Recall that the ML-estimated elastic modulus of Cu2GaTi is 169 GPa.
The ML-estimated elastic modulus of NiZrC6N4 is usually quoted as 73 gigapascals.